Estimated by a model fitted to DFT

ML-predicted HSE06 gives In on Al's site next to Mg on Al's site in wurtzite AlN (P63mc) an E_bind for In_Al^{×} + Mg_Al^{×} → (In_Al-Mg_Al)^{×} (isolated defects minus complex) of 0 eV. estimated HSE06 predicts that I at the O position next to Se at the O position (I_O–Se_O) in monoclinic hafnium dioxide has an E_bind for I_O^{•} + Se_O^{×} → (I_O-Se_O)^{•} (isolated defects minus complex) of 0.6 eV. estimated HSE06 predicts that a vacant N site next to a F interstitial (Va_N–F_i) in gallium mononitride (GaN) has an E_bind for EF at midgap (isolated defects minus complex) of 1.72 eV. ML-predicted HSE06 gives B on Ti's site next to Nb on Ti's site in tetragonal SrTiO3 (I4/mcm) an E_bind for B_Ti^{×} + Nb_Ti^{•} → (B_Ti-Nb_Ti)^{•} (isolated defects minus complex) of 0 eV. ML-HSE06 predicts that Al on Hf's site next to Be on Hf's site in HfSiO4 (I41/amd) has an E_bind for EF at the CBM (isolated defects minus complex) of -0.46 eV. ML-predicted HSE06 gives S at the C position next to Zn at the Si position (S_C–Zn_Si) in 4H-carborundum an E_bind for neutral defects (isolated defects minus complex) of 6.61 eV. ML-HSE06 gives a Li interstitial next to a N interstitial (Li_i–N_i) in germanium (Ge) an E_bind for EF at the CBM (isolated defects minus complex) of 1.05 eV. ML-HSE06 gives Ga at the Al position next to a Mn interstitial (Ga_Al–Mn_i) in rhombohedral lanthanum aluminum oxide (R-3c, no. 167) an E_bind for neutral defects (isolated defects minus complex) of 0.13 eV. estimated HSE06 gives Se at the As position next to a N interstitial (Se_As–N_i) in CuAu-type As2GaIn (atomically ordered alloy) an E_bind for Se_As^{•} + N_i′ → (Se_As-N_i)^{×} (isolated defects minus complex) of 0.63 eV. ML-predicted HSE06 gives F at the O position next to a Cu interstitial (F_O–Cu_i) in monoclinic zirconium oxide an E_bind for F_O^{×} + Cu_i′ + e⁻ → (F_O-Cu_i)′′ (isolated defects minus complex) of 0.5 eV. estimated HSE06 predicts that N at the O position next to Sn at the Al position (N_O–Sn_Al) in theta-aluminium oxide has an E_bind for neutral defects (isolated defects minus complex) of 4.02 eV. estimated HSE06 predicts that a substitutional P impurity next to a Cu interstitial (P_Si–Cu_i) in elemental silicon (Si) has an E_bind for P_Si^{•} + Cu_i^{•} → (P_Si-Cu_i)^{••} (isolated defects minus complex) of -0.46 eV. ML-HSE06 predicts that C at the Si position next to a C interstitial (C_Si–C_i) in alpha-quartz silicon(IV) oxide has an E_bind for EF at the VBM (isolated defects minus complex) of 2.1 eV. ML-HSE06 gives a substitutional Au impurity next to a Cu interstitial (Au_C–Cu_i) in diamond (carbon) an E_bind for Au_C′ + Cu_i^{•} → (Au_C-Cu_i)^{×} (isolated defects minus complex) of 3.24 eV. surrogate HSE06 gives Cu at the Ga position next to S at the P position (Cu_Ga–S_P) in gallium monophosphide (GaP) an E_bind for Cu_Ga′′ + S_P^{•} → (Cu_Ga-S_P)′ (isolated defects minus complex) of 1.15 eV. ML-predicted HSE06 gives Te at the O position next to Ti at the Be position (Te_O–Ti_Be) in wurtzite beryllium monoxide (P6_3mc, no. 186) an E_bind for Te_O^{×} + Ti_Be^{×} → (Te_O-Ti_Be)^{×} (isolated defects minus complex) of 1.35 eV. ML-estimated HSE06 predicts that Na on Ce's site next to interstitial N in ceria (CeO2) (Fm-3m) has an E_bind for Na_Ce′′′ + N_i^{×} → (Na_Ce-N_i)′′′ (isolated defects minus complex) of 0.62 eV. surrogate HSE06 predicts that N on O's site next to interstitial N in β-Ga2O3 (C2/m) has an E_bind for EF at midgap (isolated defects minus complex) of 1.38 eV. surrogate HSE06 gives Cl at the As position next to Ga on the As site (Cl_As–Ga_As) in gallium monoarsenide (GaAs) an E_bind for EF at the CBM (isolated defects minus complex) of 0.54 eV. ML-HSE06 gives Ge at the Cu position next to P at the O position (Ge_Cu–P_O) in cuprite dicopper oxide an E_bind for Ge_Cu^{•} + P_O^{×} → (Ge_Cu-P_O)^{•} (isolated defects minus complex) of 0.8 eV. ML-predicted HSE06 predicts that As at the S position next to Ga at the W position (As_S–Ga_W) in tungstenite (tungsten(IV) sulfide) (P6_3/mmc, no. 194) has an E_bind for As_S′ + Ga_W′ → (As_S-Ga_W)′′ (isolated defects minus complex) of -0.2 eV. ML-estimated HSE06 gives K at the Hf position next to Mg at the Hf position (K_Hf–Mg_Hf) in monoclinic hafnium zirconate (HfZrO4) (Pc, no. 7) (atomically ordered alloy) an E_bind for K_Hf^{•} + Mg_Hf′ → (K_Hf-Mg_Hf)^{×} (isolated defects minus complex) of 1.68 eV. ML-HSE06 predicts that a F interstitial next to a N interstitial (F_i–N_i) in zinc-blende GeSi (atomically ordered alloy) has an E_bind for F_i′ + N_i′ → (F_i-N_i)′′ (isolated defects minus complex) of 0.15 eV. ML-HSE06 predicts that Ge on In's site next to Te on O's site in bixbyite In2O3 (Ia-3) has an E_bind for Ge_In^{•} + Te_O^{×} → (Ge_In-Te_O)^{•} (isolated defects minus complex) of 0.61 eV.